Estimates for ideal, clean interfaces

Pt2B(0001) deposited on PtTe2(0001) by surrogate r²SCAN+rVV10 => ideal work of separation (W_sep) 1.8 J/m2
Ti3InN(100) deposited on Zr2InN(0001) by surrogate r²SCAN+rVV10 => ideal work of separation (W_sep) 3.76 J/m2
As(0001) deposited on WSi2(110) by surrogate r²SCAN+rVV10 => ideal work of separation (W_sep) 1.42 J/m2
YPd3(111) deposited on WC(10-11) by surrogate r²SCAN+rVV10 => ideal work of separation (W_sep) 3.35 J/m2
Fm-3m ZrB12(100) on Fm-3m HfC(100) by surrogate r²SCAN+rVV10 => ideal work of separation (W_sep) 3.25 J/m2
Y4C5(010) deposited on In(101) by surrogate r²SCAN+rVV10 => ideal work of separation (W_sep) 1.76 J/m2
Ru4Si3(001) deposited on Cu6Sn5(110) by surrogate r²SCAN+rVV10 => ideal work of separation (W_sep) 3.07 J/m2
Fm-3m KCl(100) on P42/mnm TiO2(100) by surrogate r²SCAN+rVV10 => ideal work of separation (W_sep) 0.36 J/m2
Cr2AlC(0001) deposited on AlGaN2(010) [wurtzite (10-10)] by surrogate r²SCAN+rVV10 (remark: this method failed a lab check: work of separation) => ideal work of separation (W_sep) 2.88 J/m2
Zr5Si3(10-11) deposited on Be(10-11) by surrogate r²SCAN+rVV10 => ideal work of separation (W_sep) 2.86 J/m2
Ag(111) deposited on Nb3B2(110) by surrogate r²SCAN+rVV10 => ideal work of separation (W_sep) 2.89 J/m2
TaN(10-10) [P-6m2] deposited on V(110) by surrogate r²SCAN+rVV10 => ideal work of separation (W_sep) 4.72 J/m2
Ni3Sn4(100) deposited on CrB4(101) by surrogate r²SCAN+rVV10 => ideal work of separation (W_sep) 2.69 J/m2
R-3m MoB2(10-14) on P63/mmc Ta2GaC(0001) by surrogate r²SCAN+rVV10 => ideal work of separation (W_sep) 5.14 J/m2
Hf5Ge3(10-10) deposited on MoSe2(0001) by surrogate r²SCAN+rVV10 (remark: this method failed a lab check: work of separation) => ideal work of separation (W_sep) 1.51 J/m2
In(110) deposited on V8N(100) by surrogate r²SCAN+rVV10 => ideal work of separation (W_sep) 2.95 J/m2
Sb2Se3(100) deposited on SiGe(110) by surrogate r²SCAN+rVV10 => ideal work of separation (W_sep) 0.97 J/m2
Fm-3m LaMg3(100) on Pm-3m LaSn3(100) by surrogate r²SCAN+rVV10 => ideal work of separation (W_sep) 2.04 J/m2
NbB2(11-20) deposited on MgCu2(100) by surrogate r²SCAN+rVV10 => ideal work of separation (W_sep) 2.99 J/m2
ThRh3(111) deposited on Ti2AlC(0001) by surrogate r²SCAN+rVV10 => ideal work of separation (W_sep) 4.49 J/m2
TiAl3(001) deposited on TiNiSn(100) by surrogate r²SCAN+rVV10 (remark: this method failed a lab check: work of separation) => ideal work of separation (W_sep) 3.24 J/m2
TiIr3(100) deposited on VIr3(100) by surrogate r²SCAN+rVV10 => ideal work of separation (W_sep) 8.07 J/m2
ScB2(0001) deposited on AlWO4(20-1) by surrogate r²SCAN+rVV10 (remark: this method failed a lab check: work of separation) => ideal work of separation (W_sep) 3.38 J/m2
Pt(100) deposited on KI(100) by surrogate r²SCAN+rVV10 (remark: this method failed a lab check: work of separation) => ideal work of separation (W_sep) 0.79 J/m2